Machine-learning estimates, not calculations

estimated HSE06 gives C_Si-Sn_Si in 4H-silicon carbide (P6_3mc) a binding energy (positive if they attract) (C_Si(0) + Sn_Si(0) → C_Si–Sn_Si(0)) of 0.19 eV.
ML-predicted HSE06 gives Cu on Hf's site next to interstitial Li in monoclinic HfO2 (P21/c) a binding energy (positive if they attract) (Cu_Hf(-2) + Li_i(+1) → Cu_Hf–Li_i(-1)) of 1.55 eV.
estimated HSE06 predicts that Cl_O-Li_Al in theta-aluminum oxide (C2/m) (remark: shallow levels aren't counted) has a transition level below conduction band (0/-1) of 5.36 eV.